Surrogate-model predictions

With ML-r2SCAN with HSE06's shift, we obtain for amorphous Hf60Si28La12 oxynitride with 15% N (remark: a learned potential made the glass; this method failed a lab check) a predicted Tauc gap energy ET of 4.51 eV. With ML-r2SCAN, we obtain for the Sc3In/H-terminated diamond (111) interface an interfacial energy γ of 0.20 J/m2. Calculations on O vacancy in TiSn2O6 [C2/c] with ML-r2SCAN with HSE06 band edges (remark: further charges may be stable) yield a charge-state transition level (0/-) referenced to the VBM of 3.50 eV. Calculations on the (10-16) surface of ScZnGa [P-6m2] with ML-r2SCAN yield a surface energy of 1.40 J/m2.